Estimated by a model fitted to DFT

| Formula | Method | Work of separation [J/m²] |
|---|---|---|
| MnSb (101̄0) grown on Mo₂B (001) | ML-estimated r2SCAN+rVV10 | 3.25 |